Estimates for ideal, clean interfaces

| formula | functional | remark | interfacial work of separation [J/m2] |
|---|---|---|---|
| Pm-3m CoAl(110) on P3221 SiO2(10-11) | surrogate r²SCAN+rVV10 | this method failed a lab check: work of separation | 2.33 |
| interface between V(110) and tugarinovite-structured MoO2(−101) | surrogate r²SCAN+rVV10 | this method has passed no lab check, and failed one on pairs that react | 4.62 |
| film of Ho(10-11) [P6_3/mmc] on DyH2(111) [Fm-3m] | surrogate r²SCAN+rVV10 | - | 1.65 |
| Pm-3m CoGa(110) on I4/mcm Ta5Ge3(110) | surrogate r²SCAN+rVV10 | - | 3.88 |
| interface between W(110) and rutile-structured SnO2(110) | surrogate r²SCAN+rVV10 | this method failed a lab check: a work of adhesion's change between two substrates | 2.48 |
| film of Pb(100) [Fm-3m] on TaN(10-10) [P-62m] | surrogate r²SCAN+rVV10 | - | 2.05 |
| film of VIr3(111) [Pm-3m] on HfW2(111) [Fd-3m] | surrogate r²SCAN+rVV10 | - | 5.97 |
| interface between Cu3Au(111) and TiO2(001) (anatase type) | surrogate r²SCAN+rVV10 | this method failed a lab check: a work of adhesion's change between two substrates | 1.01 |
| film of Ga(111) [Cmce] on Ag(110) [Fm-3m] | surrogate r²SCAN+rVV10 | - | 1.86 |
| film of V3S(110) [I-42m] on Ti3InN(100) [Pm-3m] | surrogate r²SCAN+rVV10 | - | 3.33 |
| film of WS2(0001) [P6_3/mmc] on InAs(110) [F-43m] | surrogate r²SCAN+rVV10 | - | 0.26 |
| Fd-3m ScNi2(100) on Pm-3m YbIn(100) | surrogate r²SCAN+rVV10 | - | 2.72 |
| P4/nmm HfSiS(001) on Fm-3m Th(100) | surrogate r²SCAN+rVV10 | - | 1.95 |
| Fm-3m Co(110) on Pnma Pt3Ge2(100) | surrogate r²SCAN+rVV10 | - | 4.03 |
| film of HfSiO4(100) [I4_1/amd] on SiSe2(100) [Ibam] | surrogate r²SCAN+rVV10 | - | 0.19 |
| interface between Zn(0001) and C-ended antiperovskite-structured Ti3AlC(001) | surrogate r²SCAN+rVV10 | this method has passed no lab check, and failed one on pairs that react | 2.24 |
| film of DyH2(111) [Fm-3m] on AlPO4(0001) [P3_121] | surrogate r²SCAN+rVV10 | this method failed a lab check: work of separation | 1.51 |
| interface between K(110) and rock salt-structured KBr(001) | surrogate r²SCAN+rVV10 | this method failed a lab check: a work of adhesion's change between two substrates | 0.19 |
| film of TaSe3(001) [P2_1/m] on Nd(0001) [P6_3/mmc] | surrogate r²SCAN+rVV10 | - | 2.4 |
| film of MoO2(010) [P2_1/c] on Al(100) [Fm-3m] | surrogate r²SCAN+rVV10 | - | 2.51 |
| film of CuAl2(101) [I4/mcm] on BaTe3(100) [P-42_1m] | surrogate r²SCAN+rVV10 | this method failed a lab check: work of separation | 1.25 |
| R-3m CuRhO2(10-11) on Fm-3m Ar(111) | surrogate r²SCAN+rVV10 | - | 0.27 |
| Fm-3m RbI(100) on I41/amd SrCu2O2(100) | surrogate r²SCAN+rVV10 | - | 0.53 |
| film of Ni(111) [Fm-3m] on GeO2(10-10) [P3_121] | surrogate r²SCAN+rVV10 | this method failed a lab check: work of separation | 2.47 |
| film of CuInSe2(101) [I-42d] on Ag2ZnSnS4(103) [I-42m] | surrogate r²SCAN+rVV10 | - | 0.62 |
| I4/mcm Ni2B(211) on P63/mmc Ho(0001) | surrogate r²SCAN+rVV10 | - | 4.07 |
| Pm-3n Nb3Ge(100) on Pm-3m LaPd3(100) | surrogate r²SCAN+rVV10 | - | 4.41 |
| Pm-3m BaMoO3(100) on P63/mmc NbSe2(0001) | surrogate r²SCAN+rVV10 | - | 1.41 |
| interface between Rh(001) and anti-anatase-structured Mo2N(100) | surrogate r²SCAN+rVV10 | this method has passed no lab check, and failed one on pairs that react | 4.34 |
| film of WC(10-10) [P-6m2] on LiI(100) [Fm-3m] | surrogate r²SCAN+rVV10 | this method failed a lab check: work of separation | 0.39 |
| film of Cu2HgSiS4(010) [Pmn2_1] on AlGaN2(010) [Pmc2_1] [wurtzite (10-10)] | surrogate r²SCAN+rVV10 | - | 0.74 |
| film of ZrTe2(0001) [P-3m1] on NiGe(101) [Pnma] | surrogate r²SCAN+rVV10 | - | 1.01 |